ML estimates for materials that may not exist (not calculations).

BaNa2ThSn2Se8 (P21/m) was studied in ML-r2SCAN+rVV10, where its effective mass of holes equals 1.1 m_e.

glassy 54.4ZrO2·26.6Al2O3·19HfO2 was studied in ML-r2SCAN with HSE06's shift (remark: a learned potential made the glass; this method failed a lab check), where its predicted Tauc-plot optical bandgap equals 5.4 eV.

Within ML-DFT (r2SCAN), the (010) surface of C14H10N4O6 (P21/c) (from the bulk band edges) is found to have an ionization energy of 6.0 eV.

Mg2SiO4(100) with a V(110) overlayer was studied in ML-r2SCAN+rVV10 (remark: this method failed a lab check), where its work of separation W_sep equals 1.3 J m⁻².

Within ML-r2SCAN+rVV10, glassy P6Se94 (remark: a learned potential made the glass) is found to have a ΔE_f of 0.1 eV/atom.

A (001) slab of Ba2PdH4 (barium palladium hydride) (I4/mmm, no. 139) was studied in ML-r2SCAN+rVV10, where its surface formation energy equals 0.4 J m⁻².

the Pd-Zr-Ga compound Pd2ZrGa (Fm-3m, no. 225) was studied in ML-DFT (r2SCAN), where its incompressibility equals 157 GPa.

Al_S in Al2S3 (aluminum sulfide) (R3m, no. 160) was studied in ML-r2SCAN with HSE06 band edges (remark: further charges may be stable), where its ε(0/+) − E_v equals 2.3 eV.

the InxGa1−xAs (x = 0.5)/AlAs1−xSbx (x = 0.9375) heterojunction on GaAs(001) was studied in ML-HSE06 with spin–orbit coupling (remark: this method failed a lab check), where its valence-band edge of the first layer above that of the second layer equals -0.5 eV.

Within ML-r2SCAN with HSE06 band edges, LaIr5 on AlAs(110) (remark: this method failed a lab check) is found to have an electron injection barrier of 0.8 eV.

the AlP(001)–HfGa3 interface was studied in ML-r2SCAN with HSE06 band edges (remark: this method failed a lab check), where its electron injection barrier equals 0.6 eV.

Within ML-DFT (r2SCAN), the Nb_Y + Y_Nb antisite pair in YNb7O19 (yttrium niobium oxide) (P-6c2, no. 188) (charge: 0) is found to have an E_f (close antisite pair) of 2.2 eV.

Within ML-r2SCAN+rVV10, Pnma Pt3Ge2(100) on P-43m Cu3TaS4(100) (remark: this method failed a lab check) is found to have a work of separation W_sep of 1.2 J m⁻².

Within ML-DFT (r2SCAN), a (001) slab of Mg-Fe-Rh compound MgFeRh (Imma, no. 74) is found to have a workfunction of 3.9 eV.

H in Ti at 800 K was studied in ML-DFT (r2SCAN), where its free energy of solute segregation to grain boundaries equals 0.0 eV.

HfVAs2 (hafnium vanadium arsenide) (P-6m2, no. 187) was studied in ML-DFT (r2SCAN), where its predicted E_gap equals 0.0 eV.

Within ML-DFT (r2SCAN), KNaTiF6 (potassium sodium titanium fluoride) (P312, no. 149) (remark: without LO-TO splitting) is found to have a highest optical phonon frequency at Γ of 586 cm-1.

Within ML-DFT (r2SCAN), the Y-Sc-Cu compound Y3ScCu2 (Pmc21, no. 26) is found to have an incompressibility of 61 GPa.

glassy 25Ta2O5·40CaO·35HfO2 was studied in ML-DFT (r2SCAN) (remark: a learned potential made the glass), where its static k value equals 17.

Se on Sb's site in Rb4Au2SbP (Amm2) was studied in ML-r2SCAN+rVV10 with HSE06 band edges (remark: further charges may be stable), where its ε(0/+) − E_v equals 1.5 eV.

Within ML-r2SCAN+rVV10 with HSE06 band edges, SiO2(100) (I-42d) on an orthorhombic Rb2P3(011) substrate is found to have a valence-band edge of the film above that of the substrate of -5.4 eV.

Within ML-DFT (r2SCAN), ErTeO4Cl (C2/m) (at 300 K) is found to have a k_L (no isotope scattering) of 1.7 W/m·K.

Within ML-DFT (r2SCAN), Rb2U2O7 (C2/m) is found to have an effective mass of holes of 3.2 m_e.

The (010) surface of Ta5Mo4B2 (Cmmm) was studied in ML-DFT (r2SCAN), where its workfunction equals 4.6 eV.